{"formula": "Rh2Ga9MnTi8Ca6Sr4", "sg": "I4mm", "xc": "ML-DFT (r2SCAN)", "plasma energy [eV]": 1.78}